ML-DFT-r2SCAN predicts that Tl2HgNpBr6 (space group #146) has a r2SCAN band gap without spin-orbit coupling of 1.39 eV.

ML-DFT-r2SCAN gives Pb2Sb2As2O (space group #12) a Debye temperature from the mean lattice vibrational frequency of 258 K.

ML-r2SCAN+rVV10 predicts that the Ba(110)/Ta2O5(110) interface (remark: this method failed a lab check) has a contact angle (CA) of 1 deg.

ML-DFT-r2SCAN predicts that W2CuGe3 (space group #65) has a universal elastic anisotropy (A_U) of 0.46.

ML-r2SCAN+U shifted to the HSE06 gap gives Na3CeY2O6 (space group #12) a direct optical absorption onset E_onset at 10 μm⁻¹ of 6.31 eV.

ML-DFT-r2SCAN gives LiAl4CoAgSn (space group P2/m) a best-axis ρλ of 15.1 ×10⁻¹⁶ Ω m².

ML-r2SCAN+U shifted to the HSE06 gap gives CeNaP4O12 (space group #14) a direct optical absorption onset E_onset at 1 μm⁻¹ of 7.07 eV.

ML-r2SCAN shifted to the HSE06 gap predicts that Ba2MnS2F2 (space group #115) has an estimated energy difference ΔE (absorption onset minus band gap) of 0.183 eV.